Surrogate-model predictions

PdAs2(110) on an InAs(110) substrate by estimated r²SCAN+rVV10 (remark: this method failed a lab check: work of separation) → work of separation 1.19 J/m²
NaCl(100) on a CaO(100) substrate by estimated r²SCAN+rVV10 → work of separation 0.34 J/m²